Mg3 S1 Se2 (Cmc2₁) by ML-r²SCAN => maximum squared thickness-shear coupling factor 7.6 %
O6 Sc1 Sr2 W1 (P1) by ML-r2SCAN+U and HSE06 => maximum squared thickness-shear coupling factor 3.4 %
Ga1 Na1 Te2 (I-42d) by ML-r2SCAN+rVV10 and r2SCAN => maximum squared thickness-shear coupling factor 13.4 %
Na3PO4 (I-43m) by ML-r²SCAN => maximum squared thickness-shear coupling factor 9.4 %
As12 Hg1 Si6 Zn5 (I-4) by ML-r²SCAN => maximum squared thickness-shear coupling factor 0.2 %
Sc2P3N7 (P-421m) by ML-r²SCAN => maximum squared thickness-shear coupling factor 1.6 %
B1 Cu1 Mg1 Nd1 O5 (P4bm) by ML-r2SCAN and HSE06 => maximum squared thickness-shear coupling factor 3.6 %
Ag1 Cs1 F6 Sn1 (P4₂nm) by ML-r²SCAN => maximum squared thickness-shear coupling factor 0.2 %
HfOS (P213) by ML-r²SCAN => maximum squared thickness-shear coupling factor 3.4 %
Ba4TePt4Se3O24 (P222) by ML-r²SCAN => maximum squared thickness-shear coupling factor 1.1 %
Na3TaO4 (Pmn21) by ML-r²SCAN => maximum squared thickness-shear coupling factor 34.0 %
As3 Sc1 Se6 (Pmn2₁) by ML-r2SCAN+rVV10 and r2SCAN => maximum squared thickness-shear coupling factor 2.7 %
Ba4 O12 Sn1 Te1 Zr2 (R3) by ML-r²SCAN => maximum squared thickness-shear coupling factor 7.4 %
La3 Te12 Y5 (P1) by ML-r²SCAN => maximum squared thickness-shear coupling factor 1.0 %
Ba3 Ca1 Mn2 O8 (P4mm) by ML-r2SCAN+U and HSE06 => maximum squared thickness-shear coupling factor 0.7 %
HgZnS2 (R3m) by ML-r2SCAN+rVV10 and r2SCAN => maximum squared thickness-shear coupling factor 6.0 %
Ag2MgGeS4 (P-42m) by ML-r2SCAN and PBEsol+U => maximum squared thickness-shear coupling factor 4.0 %
Mg1 Se1 (F-43m) by ML-r²SCAN => maximum squared thickness-shear coupling factor 3.4 %
Br2 O7 Ti1 (Cmc2₁) by ML-r2SCAN+rVV10 and r2SCAN => maximum squared thickness-shear coupling factor 3.0 %
Ga1 P1 S1 Se3 (P1) by ML-r2SCAN+rVV10 and r2SCAN => maximum squared thickness-shear coupling factor 0.5 %
Ni2 O7 P1 V1 (Cm) by ML-r2SCAN+U and HSE06 => maximum squared thickness-shear coupling factor 9.7 %
Cl1 Na4 O12 Sc3 Si3 (P-43n) by ML-r²SCAN => maximum squared thickness-shear coupling factor 4.8 %
MnTiTaO6 (P42nm) by ML-r2SCAN+U and HSE06 => maximum squared thickness-shear coupling factor 0.3 %
RbZnP3O9 (R32) by ML-r2SCAN+U and HSE06 => maximum squared thickness-shear coupling factor 0.3 %
Ag4 Si1 Te4 (I-42m) by ML-r2SCAN+rVV10 and r2SCAN => maximum squared thickness-shear coupling factor 2.2 %
SrCaNF (R3m) by ML-r²SCAN => maximum squared thickness-shear coupling factor 5.0 %
Cu1 Er3 S7 Se3 Si1 Te3 (P6₃) by ML-r²SCAN => maximum squared thickness-shear coupling factor 3.3 %
Ca1 Ir1 La4 O12 Zr1 (C2) by ML-r²SCAN => maximum squared thickness-shear coupling factor 1.6 %
Ga2 Se1 Si1 (I-42d) by ML-r²SCAN => maximum squared thickness-shear coupling factor 2.7 %
Au2 Mn1 S4 (I-42m) by ML-r2SCAN+rVV10 and r2SCAN => maximum squared thickness-shear coupling factor 2.4 %
H3 Li4 N3 Zn1 (Imm2) by ML-r²SCAN => maximum squared thickness-shear coupling factor 1.8 %
Ce5 La3 O12 (P1) by ML-r²SCAN => maximum squared thickness-shear coupling factor 0.3 %